Estimates from a network trained on simulations for possibly hypothetical materials (not calculations)

When C8H13CdCl2N5O4 [#2] is calculated with ML-r²SCAN+rVV10, the hole mass is 8.6 mₑ. We ran ML-r²SCAN+rVV10 on Bi3Mg6Sb [#36] and found that its hole mass is 0.45 mₑ.